Estimates, from a fitted model

# ML-estimated forbidden gap [eV]; ML-estimated volume per atom [Å³]
CuY₂CaO₅, 2.38, 12.9
Er₃Rb₃As₄S₁₆, 2.30, 26
Ge₃As₄, 0.82, 23
InB₃O₃F₆, 6.05, 11.9
Rb₂SiP₂ (Ibam), 1.95, 30
GeTe₀.₀₃Se₀.₉₇, 1.08, 23
Sr0.99Yb0.01SiO3, 6.72, 14.5
AlTe, 2.08, 29
AgIn₅O₈, 2.83, 13.3
Sr₀.₁₅Pb₀.₈₅Se, 0.61, 29
InZn₁₂K₃SbP₉, 1.17, 21
Sr₀.₆₃Ba₂.₃₇MgNb₂O₉, 3.76, 13.7
K₂Si₂Hg₃S₈, 2.87, 25
AgCd₂Mg₂SmTe₆, 1.35, 31
Bi₆BrCu₃S₁₀, 0.76, 23
Hg₂SiSe₄, 1.61, 26